Estimates for ideal, clean interfaces

When SrIn₂O₄(001) (Pnma) grown on AlGaN₂(010) (Pmc2₁) [wurtzite (10-10)] is calculated with ML-estimated r²SCAN+rVV10, the work of separation is 2.04 J/m².